Predictions of a model fitted to DFT for materials that may not exist (not simulated directly).

Zr<sub>3</sub>ScPdPt<sub>3</sub> (Pm)
functional: ML-r²SCAN
ΔE<sub>f</sub>: -1.07 eV per atom